These calculated values have been blurred a little, so none is exact.

With approximate r2SCAN, the migration barrier (in all three dimensions) for V_Rh-mediated Mn_Rh diffusion in metallic rhodium is 1.47 eV.
Using approximate HSE06, we find that the segregation energy (from the interior of In0.5Al0.5As) for Fe in place of Al or In at the interface of In0.5Al0.5As on InP(001) (1.43×10¹⁴ per cm²) is -0.1 eV.
The approximate r2SCAN+rVV10 with HSE06 band edges functional places the conduction offset (film less substrate) for a PbI2(0001) [P6_3mc] [4H polytype]/LaNbO4(22-1) [C2/c] stack at -1.4 eV.
Estimated electron barrier for the Ir(111)/Ca-terminated CaTiO3(010) (orthorhombic perovskite type) interface (approximate r2SCAN+rVV10 with HSE06 band edges): 2.2 eV.
Going by approximate HSE06, the conduction band offset (GaAs less Ge) for the GaAs/Ge(110) heterointerface should be -0.08 eV.
The approximate r2SCAN+rVV10 with HSE06 band edges functional places the valence offset (film less substrate) for a Te2SO7(010) [Pmn2_1]/BAs(110) [F-43m] stack at -2.03 eV.
The approximate r2SCAN functional places the solute-vacancy binding energy (positive if they attract) for V_W-mediated Ni_W diffusion in wolfram at 0.3 eV.
We report the approximate r2SCAN+rVV10 with HSE06 band edges valence offset (film less substrate) for a LiOH(001) [P4/nmm]/HfO2(001) [P4_2/nmc] stack as -0.2 eV.
In approximate r2SCAN, the migration barrier (in all three dimensions) associated with interstitial Co (Co_i) diffusion in ordered zinc-blende Si0.5Ge0.5 (q = 0, unpaired electrons: 1) (remark: The lowest form's or the saddle's largest moves, in the smaller cell and then in HSE06, add up to over 0.8 Å, so HSE06's value is less sure; In HSE06 the form with 3 unpaired electrons is 0.11 eV lower, and its own barrier is 0.89 eV) is about 0.28 eV.
The table lists the approximate HSE06 binding energy (positive if they attract) (Fermi level at the conduction band's bottom) for the Na_Cd–Ag_Cd pair in cadmium(II) telluride as about 0.2 eV.
As for interstitial Ni (Ni_i) diffusion in β-gallia (q = +1, unpaired electrons: 1), the upper bound on the migration barrier (in all three dimensions) with approximate r2SCAN comes out at about 1.8 eV.
